Values estimated by a neural network for possibly hypothetical materials:

SmMnFe₂Si in I4/mmm by ML-r²SCAN => bulk modulus B_0 102 GPa
MgTa2O6 in P1 by ML-r²SCAN+U => bulk modulus B_0 151 GPa
LiNiTiO₄ in C2/c by ML-r²SCAN+U => bulk modulus B_0 139 GPa
Ti₅RuB₉ in Cmcm by ML-r²SCAN => bulk modulus B_0 266 GPa
PoTeSe in Cmc2₁ by ML-r²SCAN+D4 => bulk modulus B_0 22.3 GPa
Ti₄BBi₂ in P4/nmm by ML-r²SCAN => bulk modulus B_0 64 GPa
FeGa₂Al in P6₃/mmc by ML-r²SCAN => bulk modulus B_0 109 GPa
W₃Ru₂Au in P4/mmm by ML-r²SCAN => bulk modulus B_0 288 GPa